Surrogate-model predictions

1. monoclinic Ga2O3, one Ga atom in an interstitial position adjacent to the Li_Ga substitutional defect: ML-estimated HSE06 energy gain upon Li_Ga(-2) + Ga_i(+3) → Li_Ga–Ga_i(+1) 4.16 eV
2. zinc-blende CdTe, +1 state of I_Te–V_Te pair: ML-estimated r2SCAN rate-limiting migration barrier 1.63 eV
3. monoclinic ZrO2 (P21/c), 1NN complex of an interstitial K atom with substitutional As on the Zr site: estimated HSE06 (remark: shallow levels aren't counted) transition level for +2/0 relative to the VBM 2.98 eV
4. α-quartz SiO2, Sn replacing a Si atom paired with Sn replacing a Si atom: ML-predicted HSE06 pair binding energy (Sn_Si(-1) + Sn_Si(-1) → Sn_Si–Sn_Si(-2)) -0.32 eV
5. SnO2 (P42/mnm), yttrium hopping via vacancies, rutile, on Sn's site, paired with a vacancy of Sn, charge -5: surrogate HSE06 diffusion barrier 2.74 eV
6. h-BN (P63/mmc), complex of an extra H atom between lattice sites and substitutional Mo on the B site at nearest-neighbour separation: ML-predicted HSE06 (remark: shallow levels aren't counted) transition level above valence band (+2/+1) 1.14 eV
7. rhombohedral LaAlO3 (R-3c), Br in place of one O atom beside Ba at a La site: ML-predicted HSE06 (remark: shallow levels aren't counted) ε(+3/+2) above the valence band maximum 0.09 eV
8. α-Al2O3, N interstitial in the first coordination shell of the Li-on-Al substitution: estimated HSE06 binding energy (Fermi level at mid-gap) 0.03 eV
9. zinc-blende ZnS, Ba_Zn-Mg_Zn pair: ML-HSE06 charge-conserving binding energy for Ba_Zn(0) + Mg_Zn(0) → Ba_Zn–Mg_Zn(0) 0.04 eV
10. ZnO (P63mc), Ar interstitial with charge 0, wurtzite: ML-r2SCAN long-range migration barrier 0.7 eV
11. zinc-blende GaP, substitutional O on the P sublattice beside substitutional Al on the Ga sublattice: estimated HSE06 binding energy (positive if they attract) (between neutral defects) 0.41 eV
12. monoclinic HfO₂, substitutional Na impurity at the Hf site adjacent to an interstitial vanadium atom: surrogate DFT-HSE06 (remark: shallow levels aren't counted) (2+/3+) CTL above the VBM 0.03 eV
13. bixbyite Y2O3, nearest-neighbor pair of interstitial potassium and a Zr_Y substitution: estimated HSE06 binding energy of the complex formed via Zr_Y(0) + K_i(+1) → Zr_Y–K_i(+1) 0.24 eV
14. rutile TiO2 (P42/mnm), Nb on Ti's site next to Te on O's site: ML-predicted HSE06 (remark: shallow levels aren't counted) ε(+1/0) referenced to the valence band edge 3.11 eV
15. zinc-blende AlAs, Ga_As with a neighbouring V_As in the -1 charge state: ML-HSE06 migration barrier 2.7 eV
16. Ge (Fd-3m), migration of interstitial Ta, diamond-cubic, charge +2: ML-estimated HSE06 hopping barrier for long-range diffusion 1.68 eV